Estimates, from a fitted model

For each compound: ML-estimated melting point [K]; ML-estimated shear modulus [GPa]
VAgSi is 1500 68
TaCu is 1700 67
ZrBr3.06Cl0.04 is 820 9
CsCd5Cl11 is 840 10
Zr3S7I7 is 870 11
Ge2H2O3 is 500 13
Br6Rb2Re is 870 7.1
Tl2CsCl3 is 680 7.2
PrFe9GeIrPt is 1600 65
I3N is 310 5.3
MnInBiS4 is 1200 23
Cd2SiTe4 is 1000 15
TeTm2 is 2100 32
TlCo is 1100 34
Sc2Nb3CBr15Cl2 is 680 8
BaCd is 1000 14
Mg3WO6 (No. 14) is 2100 90
Cr3.61Pt0.39 is 1900 100
Ru2Rh3TeO is 1500 66
K3LaBr6 is 900 6.7
Lu5Ga3 is 1600 37
AlH9C3 is 300 6.0
Pt2Ru is 2100 130
CsI0.7Br0.3 is 880 7.4
Eu3Ni2 is 890 15
MnPdSi is 1300 53
Rh3Sn4 is 1400 56
Ba2Sn(AsS3)2 is 1100 16
Gd2Al4O9 is 2200 110
Tl5Se3 is 730 10
Rb5Ca2F9 is 1200 17
Cs0.7Rb1.3TeBr6 is 930 6.7